Estimated by a model fitted to DFT

trigonal Ag2F(01-11) on hexagonal Co(0001) by ML-r2SCAN+rVV10 => work of separation 2 J/m²
Pb(111) coating on ZrC(001) by ML-r2SCAN+rVV10 (remark: this method has passed no lab check, and failed one on pairs that react) => work of separation 1.3 J/m²
hexagonal Tb(10-11) on tetragonal Zr2Si(101) by ML-r2SCAN+rVV10 => work of separation 2.6 J/m²
trigonal HfTe2(0001) on cubic Na(111) by ML-r2SCAN+rVV10 => work of separation 0.8 J/m²
orthorhombic CaSnO3(001) on cubic Si(110) by ML-r2SCAN+rVV10 => work of separation 2.7 J/m²
cubic PrMg(110) on orthorhombic ScSi(010) by ML-r2SCAN+rVV10 => work of separation 1.6 J/m²
orthorhombic CrB4(001) on TiO2(101) (I41/amd) by ML-r2SCAN+rVV10 (remark: this method failed a lab check: work of separation) => work of separation 1.5 J/m²
hexagonal NdGa2(0001) on orthorhombic Ag2BaSnSe4(010) by ML-r2SCAN+rVV10 (remark: this method failed a lab check: work of separation) => work of separation 2.3 J/m²
I4/m Ba2CaWO6(110) on P3121 BaZnO2(01-12) by ML-r2SCAN+rVV10 => work of separation 1.4 J/m²
Im-3m Nb(111) on Pbam Ru5Si3(100) by ML-r2SCAN+rVV10 => work of separation 5.4 J/m²
Fm-3m Al(110) on Pm-3m LuMg(100) by ML-r2SCAN+rVV10 => work of separation 2.8 J/m²
trigonal BaMg2P2(0001) on SiO2(110) (I-42d) by ML-r2SCAN+rVV10 => work of separation 1.9 J/m²
Pm-3n Mo3Si(100) on Pm-3m LaPb3(111) by ML-r2SCAN+rVV10 => work of separation 2.3 J/m²
cubic Cr(100) on hexagonal Hf(0001) by ML-r2SCAN+rVV10 => work of separation 3.4 J/m²
cubic LaSe(100) on tetragonal Ta2Ni(110) by ML-r2SCAN+rVV10 => work of separation 2.6 J/m²
Rh(111) coating on tungsten carbide-type TaN(10−10) by ML-r2SCAN+rVV10 (remark: this method has passed no lab check, and failed one on pairs that react) => work of separation 2.8 J/m²